Estimates from a network trained on simulations (not first-principles results).

ML-HSE06 hybrid DFT predicts that Mn3AgSe8 [P1] has an estimated band-gap energy of 0.00 eV.

ML-HSE06 hybrid DFT predicts that Fr2(O3)2(O2)Cl2 [Cmmm] has an estimated band-gap energy of 2.64 eV.

ML-PBE0 predicts that BaCa2La6O12 [P-6] has an estimated band-gap energy of 5.12 eV.

ML-HSE06 hybrid DFT predicts that Ag2GaTlSe4 [P21/m] has an estimated band-gap energy of 0.18 eV.

ML-GW (G0W0@r2SCAN) predicts that Mg3HgO4 [P-43m] has an estimated band-gap energy of 3.16 eV.

ML-HSE06 hybrid DFT gives AgBAl2As2Te2 [P-4m2] an estimated band-gap energy of 1.20 eV.

ML-HSE06 hybrid DFT predicts that Y2MnRh4Ge3 [P-4m2] has an estimated band-gap energy of 0.00 eV.

ML-HSE06 hybrid DFT predicts that Sr2MgOsO6 [I4/m] has an estimated band-gap energy of 0.65 eV.

ML-DD-r2SCANH with spin-orbit coupling predicts that Ba2CeO4 [Cc] has an estimated band-gap energy of 4.85 eV.

ML-HSE06 hybrid DFT gives K2CeUN4 [P2/m] an estimated band-gap energy of 2.43 eV.

ML-GW (G0W0@HSE06) gives K2CdSiO4 [Pc] an estimated band-gap energy of 5.96 eV.

ML-DD-RSH-CAM with spin-orbit coupling gives SnS3 [P21/m] an estimated band-gap energy of 0.68 eV.